Q: What does ML-r2SCAN+rVV10 give for hexagonal GaN(0001)A on top of rhombohedral CuGaO₂(011̄2) (remark: this method failed a lab check)?
A: The interfacial work of separation is 1.99 J/m².

Task: estimate the ML-HSE06 result for the (001) face of AgCrZrS₄ (P2/m) (from the bulk band edges).
Answer: IP 4.96 eV

Task: estimate the ML-r2SCAN+rVV10 result for CdZn₂Te₂Se (Cmc2₁).
Answer: average electron effective mass 0.119 m_e

Q: What does ML-r2SCAN+rVV10 give for RbKSb2S4 (C2)?
A: The estimated band gap is 1.80 eV.

Task: estimate the ML-r2SCAN result for Sc₂MnFeSi₂P (Cm).
Answer: formation energy per atom -0.82 eV atom⁻¹

Q: What does ML-DD-r2SCANH with spin-orbit coupling give for double perovskite LiSm₂OsO₆ (remark: 4f levels left out)?
A: The estimated band gap is 2.91 eV.

Q: What does ML-HSE06 on a learned potential's paths give for Ni vacancy hopping in NiCl₂ (R3̄m) (ion charge: 2, path: the easiest)?
A: The migration barrier is 1.04 eV.

Task: estimate the ML-r2SCAN+rVV10 result for amorphous Ga37Ge37Pt26 oxide (remark: a learned potential made the glass).
Answer: Young's modulus (Y) 71 GPa

Q: What does ML-r2SCAN+U give for Ba₂In₆Fe₃O₁₆ (C2) (at 300 kelvin)?
A: The isotopically pure κph is 3.01 W/mK.

Task: estimate the ML-r2SCAN+rVV10 result for amorphous Sn11Se89 (remark: a learned potential made the glass).
Answer: E_form -0.02 eV atom⁻¹

Task: estimate the ML-r2SCAN result for Mg3InCuNi16Pt3 (P3m1).
Answer: compression modulus 178 GPa

Q: What does ML-r2SCAN give for Rb₂Ti(IO₃)₆ (R3̄) (at 300 kelvin)?
A: The isotopically pure κph is 1.19 W/mK.

Q: What does ML-r2SCAN+rVV10 give for InAuCl₂F₁₂ (P2₁)?
A: The estimated band gap is 2.55 eV.

Q: What does ML-r2SCAN+rVV10 give for C15H20Cl2O3 (Cc)?
A: The mh* is 14.9 m_e.

Q: What does ML-r2SCAN+U give for the (101) face of Mn₂HF₃ (C222) (from the bulk band edges)?
A: The IP is 5.62 eV.

Q: What does ML-r2SCAN give for Cs₄Sr₂Be₂Sn₂PdO₁₁ (P1̄)?
A: The mh* is 14.9 m_e.